None of the values below was calculated or measured; each is a machine-learned estimate of what the named method would yield. Some random noise has been added.

Result for NiGe (210) coated with Cr (110), with 7.0 atoms of N per square nanometre at the boundary (remark: this method has passed no lab check, and failed one on pairs that react), ML-predicted r2SCAN+rVV10 level, interfacial work of separation (both surfaces relaxed, impurity retained by the one that binds it more strongly): about 1.7 J/m^2.
Turning to Cr (bcc) on Ge (100) with an extra O atom between lattice sites at the interface (remark: an idealized interface), the ML-predicted DFT (r2SCAN) interfacial segregation energy amounts to about -1.7 eV.
For the V (110)-on-LaInO3 (100) interface carrying a sheet density of 1.4e15 H atoms per cm² (remark: this method failed a lab check: a work of adhesion's change between two substrates), the relaxed work of separation (impurity left on the energetically preferred surface) at the ML-predicted r2SCAN+rVV10 level of theory is 1.7 J/m^2.
For the pairing energy (neutral pair from neutral constituents, positive means attraction) for a Nb–Na defect pair (Nbᵢ–Na_{Si}) in diamond cubic silicon, the ML-predicted hybrid DFT (HSE06) value is about 2.51 eV.
If ML-predicted hybrid DFT (HSE06) is used for a niobium–ruthenium defect pair (Nb_i–Ru_i) in cubic BAs (F-43m), the resulting Eb for neutral defects (isolated defects minus complex) is about 1.2 eV.
ML-predicted hybrid DFT (HSE06) puts the E_b for neutral pair from neutral constituents (energy released on pairing) for the Mg_Ge-S_i complex in zinc-blende SiGe (ordered alloy) at about 1.9 eV.
With ML-predicted DFT (r2SCAN), the film-substrate work of separation (including relaxation, with the impurity remaining on the surface where it is more stable) for Pd (111) deposited over 6.2 F atoms per square nanometre on MoO2 (-101) (remark: not checked against measurements) is 0.73 J/m^2.
Our ML-predicted DFT (r2SCAN) estimate of the interfacial work of separation for the Cu (111)/MgF2 (100) stack with S at 13.1 atoms per nm² between the layers (remark: not checked against measurements) is 0.0 J/m^2.
ML-predicted hybrid DFT (HSE06) | a defect pair of an As-for-P substitution and Pt at an interstitial site (As(P)–Pt(i)) in zinc-blende GaP | binding energy (positive if they attract) (between neutral defects) | about 0.21 eV
For a system consisting of the Zn_Si substitutional defect placed at the VGe2-on-Si (110) interface (remark: an idealized interface), the ML-predicted DFT (r2SCAN) segregation energy (final minus initial energy as the dopant leaves the semiconductor interior for the best interface site) is -1.7 eV.
Going by ML-predicted hybrid DFT (HSE06), the E_b (positive = bound) for neutral defects for the Ta-Ag pair (Ta_i–Ag_Ge) in diamond-cubic Ge should be 1.55 eV.
Note that the ML-predicted DFT (r2SCAN) segregation energy per dopant atom for a substitutional In atom at the boundary between Ge (110) and a film of Hf (remark: an idealized interface) is -1.08 eV.
In ML-predicted hybrid DFT (HSE06), the binding energy (positive if they attract) (between neutral defects) associated with Mg at a substitutional site paired with Sc at a substitutional site in elemental silicon is about 1.95 eV.
ML-predicted hybrid DFT (HSE06) predicts the binding energy (positive if they attract) (between neutral defects) for a pair made of the vacancy and a substitutional copper impurity in diamond cubic Si to be about 1.7 eV.
